* Cu1 Ge1 I1 P6 (P4$_2$nm): ML-DFT (r2SCAN) hole mass parallel to the c-axis 1.29 m_0